| Compound | Symmetry | Method | Result |
|---|---|---|---|
| Tl$_{6}$SnI$_{8}$ | No. 148 | ML-r²SCAN+rVV10 | distance to the next conduction band 0.13 eV |
| Nb$_{4}$Pb$_{2}$C$_{3}$ | No. 164 | ML-r2SCAN | density 9.3 g/cm³ |
| LiCl(100) (Fm$\bar{3}$m)/Ge$_{3}$N$_{4}$(10$\bar{1}$0) (P31c) stack, lattice match 2 | - | ML-r²SCAN+rVV10 with HSE06 band edges | conduction offset (film less substrate) 2.44 eV |
| NaAu$_{2}$F$_{7}$ | No. 47 | ML-r2SCAN | gap slope with pressure -35 meV/GPa |
| (NO)F·4HF | No. 9 | ML-r²SCAN + SOC | conduction spin splitting 0.0 meV |
| K$_{3}$GdSb$_{2}$O$_{6}$ | No. 164 | ML-r2SCAN | formation energy with spin-orbit coupling -2.13 eV/atom |
| Cs$_{2}$LiCuF$_{6}$ | No. 225 | ML-r²SCAN and HSE06 | strongest infrared line 364 cm-1 |
| BeZnI2Br2 | P2/c | ML-r2SCAN | r2SCAN gap without the coupling 4.06 eV |
| La$_{2}$Ir$_{4}$CuP$_{3}$ | No. 115 | ML-r2SCAN | absorption of a small sphere in water (700 to 1350 nm) 4.42 μm²/μm³ |
| La$_{5}$Sc$_{3}$Te$_{8}$ | No. 156 | ML-r²SCAN+rVV10 | elastic constant (C33) 91 GPa |
| Ra3Y2Sn3O12 | R-3 | ML-HSE06 | predicted least direct gap with spin-orbit coupling 4.50 eV |
| BaEu2SnO5 | P4/mbm | ML-r2SCAN | log moment slope with log volume 0.02 |